| compound | space group | system | method | migration barrier [eV] |
|---|---|---|---|---|
| Zn2PbO4 | P4_122 | Zn interstitial migration, ion charge: 2, path: the easiest | ML-r2SCAN on a learned potential's paths | 0.31 |
| Sn2Co2O7 | Fd-3m | Sn migration by the interstitial mechanism, charge: 3, path: the easiest | ML-r2SCAN+U on a learned potential's paths | 1.36 |
| Zn6ZrO8 | Fm-3m | migration of the O vacancy, ion charge: -2, path: the easiest | ML-r2SCAN on a learned potential's paths | 1.05 |
| Zn4TeSe3 | P-43m | Zn migration by the interstitial mechanism, charge: 2, path: the easiest | ML-HSE06 on a learned potential's paths | 0.51 |
| CsLiPaGaF10 | Pnma | Cs migration by the vacancy mechanism, charge: 2, path: the easiest | ML-r2SCAN+rVV10 on a learned potential's paths | 1.04 |
| BiAlO3 | P-1 | O migration by the interstitial mechanism, charge: 2, path: the easiest | ML-HSE06 on a learned potential's paths | 0.96 |
| PbBe4TiO7 | P63mc | O migration by the vacancy mechanism, charge: -2, path: the easiest | ML-r2SCAN on a learned potential's paths | 1.38 |
| aluminium nitride | Fdd2 | migration of the Al vacancy, ion charge: 3, path: the easiest | ML-r2SCAN on a learned potential's paths | 1.93 |
| wurtzite-derived Zn3WN4 | - | Zn interstitial migration, ion charge: 2, path: the easiest | ML-HSE06 on a learned potential's paths | 0.27 |
| Sc3Zn3O | Fd-3m | migration of the Zn vacancy, path: the easiest | ML-r2SCAN on a learned potential's paths | 0.70 |
| I7Pt5 | C2/m | migration of the I vacancy, path: the easiest | ML-r2SCAN on a learned potential's paths | 0.92 |
| Ca3ZnO4 | Cm | Ca interstitial migration, ion charge: 2, path: the easiest | ML-HSE06 on a learned potential's paths | 0.55 |
| Ba4HfSi3O12 | I4mm | migration of the O vacancy, ion charge: -2, path: the easiest | ML-HSE06 on a learned potential's paths | 0.58 |
| TlAs | F-43m | As migration by the interstitial mechanism, path: the easiest | ML-r2SCAN+rVV10 on a learned potential's paths | 0.28 |
| magnesium hafnate | R3c | migration of the O vacancy, ion charge: -2, path: the easiest | ML-r2SCAN on a learned potential's paths | 0.99 |
| ordered Ba0.875Sr0.125MnO3 | I4mm | migration of the Ba vacancy, ion charge: 2, path: the easiest | ML-r2SCAN on a learned potential's paths | 4.11 |
| ZnBeS2 | Pca2_1 | S interstitial migration, path: the easiest | ML-r2SCAN+rVV10 on a learned potential's paths | 0.40 |
| Ca2Ni7SnP3 | I-4m2 | migration of the Ca vacancy, path: the easiest | ML-r2SCAN on a learned potential's paths | 1.10 |
| ordered Hg0.25Cd0.75Te | P-43m | Cd interstitial migration, ion charge: 2, path: the easiest | ML-HSE06 on a learned potential's paths | 0.63 |
| Ra5Ta4O15 | P-3m1 | migration of the O vacancy, ion charge: -2, path: the easiest | ML-HSE06 on a learned potential's paths | 1.22 |
| double perovskite Ca2CrMoO6 | - | migration of the Cr vacancy, ion charge: 1, path: the easiest | ML-HSE06 on a learned potential's paths | 3.12 |
| LiTa2 | R-3m | Ta migration by the interstitial mechanism, path: the easiest | ML-r2SCAN on a learned potential's paths | 0.43 |
| LaHfTaO6 | Pmm2 | migration of the La vacancy, ion charge: 3, path: the easiest | ML-r2SCAN on a learned potential's paths | 3.05 |
| Sr2DyCu3O7 | Pmmm | migration of the O vacancy, path: the easiest | ML-r2SCAN on a learned potential's paths | 0.62 |